A fitted model's guesses for known or invented materials:

* amorphous Ge40Te26S34 (at.%): ML-r2SCAN (remark: a learned potential made the glass) static dielectric constant 15.8
* amorphous (ZnO)0.56(Ga2O3)0.19(WO3)0.25: ML-r²SCAN with HSE06's shift (remark: a learned potential made the glass; this method failed a lab check) estimated Tauc gap 3.91 eV